Learned estimates of DFT results for materials that may not exist

Pd2CsS3 in R-3m, No. 166
functional: ML-r²SCAN+rVV10
hole effective mass: 3.05 mₑ

ScRh3/Si(111), with interfacial Se
functional: ML-r2SCAN
interfacial energy: -1.49 J/m^2

amorphous SiO2/HfO2 with an oxide layer of 75% Al and 25% V
functional: ML-r2SCAN
remark: a learned potential made the glass; this method failed a lab check; the HfO2 is largely crystalline
V_th shift: 0.123 V

Cd7MgTe16 in P-4, No. 81
functional: ML-r²SCAN+rVV10
modulus of elasticity in shear: 12.1 GPa

orthorhombic InS(010)/cubic C(100) heterostructure
functional: ML-r²SCAN+rVV10 with HSE06 band edges
band offset VBM(InS) − VBM(C): 0.11 eV

Fd-3m ZnGa2O4(100) on I4/mmm Sr3Ti2O7(001)
functional: ML-r²SCAN+rVV10 with HSE06 band edges
band offset VBM(ZnGa2O4) − VBM(Sr3Ti2O7): -1.54 eV

DyV3O9 in P2_1/c, No. 14, O vacancy
functional: ML-r²SCAN with HSE06 band edges
remark: further charges may be stable; 4f levels left out
E(1+/0) - E_VBM: 3.80 eV

WScAs3 in Cmc2_1, No. 36
functional: ML-r²SCAN+rVV10
modulus of elasticity in shear: 64 GPa

MgLa(211) surface in Pm-3m, No. 221
functional: ML-r2SCAN
specific surface energy: 0.88 J/m^2

Tc dissolved in Co at 800 K
functional: ML-r2SCAN
intergranular segregation free energy: -0.24 eV

CuPd(110) on a TaN-terminated Ta2N(11−21) substrate
functional: ML-r²SCAN+rVV10
remark: this method failed a lab check
ideal work of separation (W_sep): 3.90 J/m^2

amorphous Zn46Ag12Zr28Se14
functional: ML-r²SCAN+rVV10
remark: a learned potential made the glass
ρ: 7.18 g/cm3

OF7P in Pmn2_1, No. 31
functional: ML-r²SCAN+rVV10
ΔE_f: -1.90 eV atom⁻¹

NiMgO3 in C2/m, No. 12
functional: ML-HSE06
optical permittivity ε_opt: 5.78

AlNi2Hf2Sb in I-42d, No. 122, H at an interstitial site, at the chemical potential limit most favorable to the defect
functional: ML-r²SCAN with HSE06 band edges
remark: further charges may be stable
defect formation energy at mid-gap: 0.83 eV

BiCoYLa2 in P4/mmm, No. 123
functional: ML-r²SCAN+rVV10
modulus of elasticity in shear: 33.8 GPa

hexagonal Hf(10-10) on top of fcc Cu(110), coincidence cell 4
functional: ML-r²SCAN+rVV10
remark: this method failed a lab check
separation work: 3.93 J/m^2

Al7Mg6Cs3Ge2O22 in Cmc2_1, No. 36
functional: ML-r2SCAN
ΔE_f: -2.84 eV atom⁻¹

InAs0.5P0.5–In0.5Al0.5As0.1875P0.8125 heterointerface, coherently strained to (001)-oriented AlAs0.3125Sb0.6875
functional: ML-HSE06+SOC
remark: this method failed a lab check
band offset CBM(In0.5Al0.5As0.1875P0.8125) − CBM(InAs0.5P0.5): 0.62 eV

V4MgO8 in P-1, No. 2, O vacancy, at the chemical potential limit most favorable to the defect
functional: ML-r²SCAN with HSE06 band edges
remark: further charges may be stable
defect formation energy at mid-gap: 1.32 eV

orthorhombic CaZrO3(100)/orthorhombic Al2TiO5(010) heterostructure
functional: ML-r²SCAN+rVV10 with HSE06 band edges
band offset VBM(CaZrO3) − VBM(Al2TiO5): 0.05 eV

AlPdPt4Y2 in P-3m1, No. 164
functional: ML-r2SCAN
unscreened plasma frequency: 4.18 eV

Nb4MoNi2 in P2_1, No. 4, neutral Ni vacancy, Ni-rich
functional: ML-r2SCAN
energy of formation: 2.43 eV

Ti3Zn2Cd4O12 in P-1
functional: ML-r²SCAN+rVV10
modulus of elasticity in shear: 50 GPa

Cu4ThLi in F-43m, No. 216
functional: ML-r2SCAN
modulus of elasticity in shear: 35.3 GPa

CaC2 in P63/mmc, C migration by the vacancy mechanism, path: the easiest
functional: ML-r²SCAN on a learned potential's paths
activation barrier for hopping: 1.18 eV

SrBa5S6 in P6_3/mmc, No. 194
functional: ML-r²SCAN, averaged at 300 K, over all directions
⟨m_h*⟩: 1.05 mₑ

Ga2AgLiO4 in Pc, No. 7
functional: ML-HSEsol
estimated band gap: 2.61 eV

Al2ZnGeAs4(210) surface in P222_1, No. 17
functional: ML-r2SCAN
ΔE_S* (r2SCAN): -0.48 eV

Ca2NF in Fd-3m, S on F's site
functional: ML-r²SCAN with HSE06 band edges
remark: further charges may be stable
E(0/1−) - E_VBM: 0.71 eV

hexagonal Sr(10-11) contact on wurtz-stannite Cu2MgSiSe4(010)
functional: ML-r²SCAN+rVV10 with HSE06 band edges
remark: this method failed a lab check
Schottky barrier to the conduction band: 0.57 eV

RuRhBiO6 in P4_2nm, No. 102
functional: ML-HSE06
estimated band gap: 0.16 eV